Surrogate-model predictions:

ML-r2SCAN+rVV10 run on cubic Pd5S8 in F-43m (remark: without LO-TO splitting) finished: ω_max(Γ) = 400 cm⁻¹
ML-r2SCAN+rVV10 run on monoclinic Cs3Pb2AcSe6 in C2/m (remark: without LO-TO splitting) finished: ω_max(Γ) = 175 cm⁻¹
ML-r2SCAN+rVV10 run on CsRb3Ce2I8Cl4 in C2/m (remark: without LO-TO splitting) finished: ω_max(Γ) = 250 cm⁻¹
ML-r2SCAN+U run on RaLa12Zr9SiTeO42 in P312 (remark: without LO-TO splitting) finished: ω_max(Γ) = 795 cm⁻¹
ML-r2SCAN+rVV10 run on rhombohedral Al2SbAuS4 in R-3c (remark: without LO-TO splitting) finished: ω_max(Γ) = 482 cm⁻¹
ML-r2SCANh run on LaGaAg3BiS6 in P1 (remark: without LO-TO splitting) finished: ω_max(Γ) = 345 cm⁻¹
ML-r2SCAN+U run on tetragonal Lu2CaMnO6 in I-42d (remark: without LO-TO splitting) finished: ω_max(Γ) = 720 cm⁻¹
ML-r²SCAN run on LiBiO2 in R-3m (remark: without LO-TO splitting) finished: ω_max(Γ) = 476 cm⁻¹
ML-r2SCANh run on monoclinic BaSrF4 in Cm (remark: without LO-TO splitting) finished: ω_max(Γ) = 336 cm⁻¹
ML-r²SCAN run on La4Fe4O4Te3S in P4mm (remark: without LO-TO splitting) finished: ω_max(Γ) = 452 cm⁻¹
ML-r2SCAN+rVV10 run on CsCuPS3 in P21/c (remark: without LO-TO splitting) finished: ω_max(Γ) = 621 cm⁻¹
ML-r²SCAN run on Cs2CuB12As9P4 in P1 (remark: without LO-TO splitting) finished: ω_max(Γ) = 845 cm⁻¹